{"formula": "MoO2(100) (P4_2/mnm)/MoS2(0001) (R3m) stack", "xc": "ML-r2SCAN+rVV10 with HSE06 band edges", "remark": "this method failed a lab check", "electron Schottky barrier [eV]": 1.30}
{"formula": "Gd3O6Sm", "sg": "Ia-3, No. 206", "xc": "ML-r2SCAN+rVV10, with HSE06's ε∞", "static relative permittivity": 13.9}
{"formula": "Bi3InSb2Se3", "sg": "F-43m, No. 216", "xc": "ML-r2SCAN meta-GGA", "CBM effective mass [mₑ]": 0.110}
{"formula": "Ca3Al2P4", "sg": "C2/c", "case": "N on P's site", "xc": "ML-r2SCAN+rVV10 with HSE06 band edges", "remark": "further charges may be stable", "ε(0/−) − Ev [eV]": 2.05}
{"formula": "HfO8Ti3(1 0 2) surface", "sg": "P-1, No. 2", "case": "from the bulk band edges", "xc": "ML-HSE06 hybrid DFT", "ionisation energy [eV]": 8.05}
{"formula": "Na3O4V", "sg": "Pnma, No. 62", "case": "Na vacancy", "xc": "ML-r2SCAN with HSE06 band edges", "remark": "further charges may be stable", "ε(+/0) − Ev [eV]": 0.62}
{"formula": "InGaAs (37.5% In)/GaAsSb (12.5% Sb), (001) orientation, at the in-plane lattice constant of InP", "xc": "ML-HSE06+SOC", "remark": "this method failed a lab check", "CBM of GaAs0.875Sb0.125 relative to In0.375Ga0.625As [eV]": 0.18}
{"formula": "MgO2Ra", "sg": "P3_121, No. 152", "xc": "ML-r2SCAN meta-GGA", "high-frequency relative permittivity": 3.52}
{"formula": "film of LiOH(001) (P4/nmm) on SiO2(101) (I-42d)", "xc": "ML-r2SCAN+rVV10", "remark": "this method failed a lab check", "W_sep [J m-2]": 1.13}
{"formula": "Bi2Cd2O5(0 1 -1) surface", "sg": "P-1, No. 2", "case": "from the bulk band edges", "xc": "ML-r2SCAN meta-GGA", "ionisation energy [eV]": 5.40}
{"formula": "Er2Ge2O7", "sg": "P21/c", "xc": "ML-r2SCAN meta-GGA", "CBM effective mass [mₑ]": 0.45}
{"formula": "As4CdHgSi2", "sg": "I-4, No. 82", "xc": "ML-r2SCAN meta-GGA", "static relative permittivity": 17.0}
{"formula": "a-(In2O3)0.31(SnO2)0.592(Ga2O3)0.099", "xc": "ML-r2SCAN meta-GGA", "remark": "a learned potential made the glass", "static dielectric constant ε0": 15.1}
{"formula": "Ca4As2Se", "sg": "Fd-3m", "xc": "ML-HSE06 hybrid DFT", "predicted Eg [eV]": 2.12}
{"formula": "AuPRu", "sg": "F-43m, No. 216", "xc": "ML-r2SCAN meta-GGA", "intrinsic resistivity at 300 K [μΩ·cm]": 21.6}
{"formula": "F6GaNaTl2(2 1 0) surface", "sg": "Fm-3m, No. 225", "xc": "ML-r2SCAN meta-GGA", "ionisation energy [eV]": 6.94}
{"formula": "Se17TeTi9", "sg": "Cm, No. 8", "xc": "ML-r2SCAN meta-GGA", "intrinsic resistivity at 300 K [μΩ·cm]": 117}
{"formula": "HgMg2Te3", "sg": "Cc, No. 9", "case": "Co replacing Hg, under the most favorable growth conditions for the defect", "xc": "ML-r2SCAN+rVV10 with HSE06 band edges", "remark": "further charges may be stable", "formation energy ΔEf with the Fermi level at the center of the bandgap [eV]": 0.50}
{"formula": "Y–amorphous ZrO2 interface", "xc": "ML-r2SCAN meta-GGA", "remark": "a learned potential made the glass; this method failed a lab check", "metal gate effective work function [eV]": 3.58}
{"formula": "B2Ca2O7Ti", "sg": "P-42_1m, No. 113", "xc": "ML-r2SCAN meta-GGA", "remark": "without LO-TO splitting", "maximum zone-center phonon frequency (no LO-TO splitting) [cm-1]": 1182}
{"formula": "NbS2 contact to ML PdSe2", "xc": "ML-r2SCAN+rVV10 with HSE06 band edges", "remark": "this method failed a lab check", "electron Schottky barrier [eV]": 1.81}
{"formula": "Fe2MgTe2(1 0 3) surface", "sg": "I4/mmm, No. 139", "xc": "ML-r2SCAN meta-GGA", "WF [eV]": 4.24}
{"formula": "MnNaO4P", "sg": "Pnma, No. 62", "xc": "ML-r2SCAN+U and HSE06", "high-frequency relative permittivity": 2.68}
{"formula": "Ba4H2Na4O7", "sg": "R-3m, No. 166", "xc": "ML-r2SCAN meta-GGA", "static relative permittivity": 18.8}